Ba2NCl [R-3m, #166] was studied in ML-r2SCAN+rVV10, where its distance to the next valence band equals 0.041 eV.

SbPbI [C2/m, #12] was studied in ML-r2SCAN+rVV10, where its distance to the next valence band equals 0.476 eV.

Within ML-r²SCAN, K3NbO4 [C2/m] is found to have a distance to the next valence band of 0.004 eV.

CaYS2I [Cmcm] was studied in ML-r²SCAN, where its distance to the next valence band equals 0.113 eV.

PaPdKS3 [Cmcm, #63] was studied in ML-r²SCAN, where its distance to the next valence band equals 0.017 eV.

Within ML-r2SCAN+rVV10, Ba2SrTe3 [P-3m1] is found to have a distance to the next valence band of 0.002 eV.

Tl2Li3Br5 [C2/m, #12] was studied in ML-r2SCAN+rVV10, where its distance to the next valence band equals 0.343 eV.

Be5Na8GeTe2P6 [P2_1, #4] was studied in ML-r2SCAN+rVV10, where its distance to the next valence band equals 0.006 eV.

C16H16Br2O4 [P-1, #2] was studied in ML-r2SCAN+rVV10, where its distance to the next valence band equals 0.094 eV.

Within ML-r²SCAN, Pd4Na7KC16O32 [P2_1/c, #14] is found to have a distance to the next valence band of 0.002 eV.

Within ML-r²SCAN, RhGdO3 [Cmcm, #63] is found to have a distance to the next valence band of 0.186 eV.

Within ML-r²SCAN, NbBa2Na3N4 [C2/c, #15] is found to have a distance to the next valence band of 0.005 eV.

Within ML-r²SCAN, Al6Sr2Ba7O18 [Pnnm, #58] is found to have a distance to the next valence band of 0.000 eV.

GaY9Si3S21 [R3, #146] was studied in ML-r²SCAN, where its distance to the next valence band equals 0.000 eV.

Within ML-r²SCAN, Ti3La4O12 [P-1, #2] is found to have a distance to the next valence band of 0.013 eV.

ZrCaF6 [P2_1/c, #14] was studied in ML-r²SCAN, where its distance to the next valence band equals 0.001 eV.

Rb2NaRuBr6 [C2/m] was studied in ML-r2SCAN+rVV10, where its distance to the next valence band equals 0.040 eV.

Within ML-r²SCAN, Au2Cu4Cd2MgHf3S12 [I-4, #82] is found to have a distance to the next valence band of 0.005 eV.

TiTl2Sb2Se6 [C2/m, #12] was studied in ML-r2SCAN+rVV10, where its distance to the next valence band equals 0.559 eV.

LiGa(NH2)4 [P21/c] was studied in ML-r2SCAN+rVV10, where its distance to the next valence band equals 0.001 eV.

Within ML-r2SCAN+rVV10, Al2CaBr8 [C2/c, #15] is found to have a distance to the next valence band of 0.002 eV.

Within ML-r2SCAN+rVV10, C16H14I2N2 [P2_1/c, #14] is found to have a distance to the next valence band of 0.000 eV.

CsInF3 [C2/m] was studied in ML-r²SCAN, where its distance to the next valence band equals 1.911 eV.

Within ML-r²SCAN, UBaPO2 [Pca2_1, #29] is found to have a distance to the next valence band of 0.006 eV.

Within ML-r2SCAN+rVV10, K2GeO4 [C2/m] is found to have a distance to the next valence band of 0.058 eV.

Within ML-r2SCAN+rVV10, P18H16S2 [P31m, #157] is found to have a distance to the next valence band of 0.023 eV.

Within ML-r²SCAN, ScSmO3 [Imma, #74] is found to have a distance to the next valence band of 0.164 eV.

Rb2FCl [R-3m] was studied in ML-r2SCAN+rVV10, where its distance to the next valence band equals 0.003 eV.

Within ML-r²SCAN, InCa3O3Cl3 [Pnma, #62] is found to have a distance to the next valence band of 0.000 eV.

RaBO3H [P2_1/c, #14] was studied in ML-r²SCAN, where its distance to the next valence band equals 0.002 eV.

Within ML-r²SCAN, Mg2LiK2Br7 [P-42_1m, #113] is found to have a distance to the next valence band of 0.001 eV.

ZrAg3Br7 [Cm, #8] was studied in ML-r2SCAN+rVV10, where its distance to the next valence band equals 0.031 eV.